crystal & method & remark & ΔE_form [eV atom⁻¹] \\
\hline
amorphous Si32Te55S13 & ML-r²SCAN+rVV10 & a learned potential made the glass & -0.09 \\
amorphous Zr₃₁Se₁₇S₅₂ (at.%) & ML-r²SCAN+rVV10 & a learned potential made the glass & -1.45 \\
amorphous (In₂O₃)₀.₄₁₈(ZnO)₀.₄₁₁(SiO₂)₀.₁₇ & ML-r²SCAN+rVV10 & a learned potential made the glass & -1.90 \\
amorphous Si₀.₇₃Y₀.₂Ba₀.₀₇O₀.₇₃₂N₀.₇₃₂ & ML-r²SCAN+rVV10 & a learned potential made the glass & -2.19 \\